crystal; space group; method; result
NiInTeO6; P42nm; ML-HSE06; high-frequency dielectric constant 5.7
Sr2CaCuBi2IrO10; P1; ML-r2SCAN and HSE06; high-frequency dielectric constant 6.7
NiMnO2H2; P2/c; ML-HSE06; high-frequency dielectric constant 4.0
potassium lithium beryllium fluoride K2LiBe2F7; P-421m; ML-HSE06; high-frequency dielectric constant 1.9
hafnium platinum oxide HfPt3O8; R-3m; ML-HSE06; high-frequency dielectric constant 5.3
Nd3Si2GeB3O15; P21; ML-r²SCAN; high-frequency dielectric constant 3.3
Cs2GeSe3; C2/m; ML-r2SCAN and r2SCAN+rVV10; high-frequency dielectric constant 4.0
NbH4GdP4O12; C2/c; ML-r2SCAN and HSE06; high-frequency dielectric constant 2.8
C21H14O2Se; Pc; ML-HSE06; high-frequency dielectric constant 3.3
magnesium cadmium zinc oxide MgCd2ZnO4; Imma; ML-HSE06; high-frequency dielectric constant 4.3
Sc2ZrIrO8; Cmmm; ML-HSE06; high-frequency dielectric constant 6.2
PbSr2(PO4)2; R-3m; ML-r²SCAN; high-frequency dielectric constant 3.4
TiTl2FeHgTeS2; P-1; ML-r²SCAN; ε_elec from r2SCAN 14
CdSb6Rh2Se9O4; I-42m; ML-r²SCAN; ε_elec from r2SCAN 13
Ni2FeO2(InO3); Pbam; ML-r2SCAN+U and HSE06; high-frequency dielectric constant 4.9
Ba8Mg3U3MoO23; P-1; ML-r2SCAN0; high-frequency dielectric constant 3.7
Na2Zr(NH2)6; R-3c; ML-HSE06; high-frequency dielectric constant 2.8
rubidium barium plutonium oxide RbBa2PuO6; P21/c; ML-HSE06; high-frequency dielectric constant 3.7
Hg2OClF; Cmme; ML-r²SCAN; high-frequency dielectric constant 4.3
barium calcium fluoride BaCaF4; I41/amd; ML-HSE06; high-frequency dielectric constant 2.2
GeWO4; C2/m; ML-HSE06; high-frequency dielectric constant 5.8
FeAsO4; P2/c; ML-HSE06, on the structure from r2SCAN+U; high-frequency dielectric constant 4.8
lithium vanadium molybdenum fluoride LiVMoF6; P-31c; ML-HSE06; high-frequency dielectric constant 2.4
TeB2; Pnma; ML-HSE06; high-frequency dielectric constant 9
potassium titanium oxide K2TiO3; C2/c; ML-HSE06; high-frequency dielectric constant 2.9
CsLi2Y3Cu2Te7; C2/m; ML-HSE06; high-frequency dielectric constant 7.0
lithium strontium arsenide LiSrAs; P-6m2; ML-r2SCAN and r2SCAN+rVV10; high-frequency dielectric constant 7.6
strontium magnesium rhenium oxide Sr4MgRe2O12; R-3m; ML-HSE06; high-frequency dielectric constant 4.3
Ce3Pd2O8; I4/mmm; ML-r²SCAN; ε_elec from r2SCAN 8
lutetium aluminum sulfide LuAl3S6; R3; ML-HSE06, on the structure from HSEsol; ion-clamped dielectric constant from the HSE06 hybrid functional 6.2
magnesium manganese selenide Mg4MnSe5; Cm; ML-r2SCAN and PBEsol+U; high-frequency dielectric constant 4.7
palladium thorium selenide PdThSe2; P21/c; ML-r²SCAN; ε_elec from r2SCAN 12